Surrogate-model predictions

[estimated r2SCAN+rVV10] Pm-3m LuPd(100) on Fm-3m K2Te(110) (remark: this method failed a lab check: work of separation): work per unit area to separate the interface into two free surfaces = 0.79 J m-2
[estimated r2SCAN+rVV10] film of orthorhombic Ru₂Si(001) on fcc gold(111): work per unit area to separate the interface into two free surfaces = 2.71 J m-2
[estimated r2SCAN+rVV10] film of hexagonal Mo₂GaC(0001) on bcc sodium(100): work per unit area to separate the interface into two free surfaces = 1.6 J m-2
[estimated r2SCAN+rVV10] P-6m2 WN(10-12) on P63/mmc MoSe2(0001) (remark: this method failed a lab check: work of separation): work per unit area to separate the interface into two free surfaces = 1.25 J m-2
[estimated r2SCAN+rVV10] film of cubic aluminum phosphide (100) on tetragonal copper zinc germanium sulfide (110): work per unit area to separate the interface into two free surfaces = 1.07 J m-2
[estimated r2SCAN+rVV10] film of fergusonite neodymium niobate (221̄) on tetragonal tellurium dioxide (110): work per unit area to separate the interface into two free surfaces = 1.01 J m-2
[estimated r2SCAN+rVV10] film of trigonal silicon ditelluride (0001) on rhombohedral B₁₃C₂(0001): work per unit area to separate the interface into two free surfaces = 1.55 J m-2
[estimated r2SCAN+rVV10] film of rutile ruthenium dioxide (100) on cubic cadmium telluride (111)A (remark: this method failed a lab check: work of separation): work per unit area to separate the interface into two free surfaces = 0.92 J m-2